Surrogate-model predictions for known or invented materials.

With ML-r²SCAN+U, we obtain for monoclinic BaGdKMo3O12 [C2] a ΔE_f of -2.6 eV per atom.

With ML-r²SCAN+rVV10, we obtain for Pb-terminated tetragonal perovskite-type PbTiO3(100) with a RuAl(110) overlayer (remark: this method failed a lab check) an interface separation energy of 1.0 J/m^2.

With ML-r²SCAN, we obtain for amorphous Zr58N42 (remark: a learned potential made the glass; the modulus is about 15% above a fully relaxed glass's) a Young's modulus E of 178 GPa.

Calculations on an orthorhombic AlBi3Te6(010) slab [Cmc2_1] with an ML model of the study of adsorption in HSE06+D4 (starting from r²SCAN+rVV10's structures) yield an E_ads of CO (HSE06+D4) of -0.2 eV.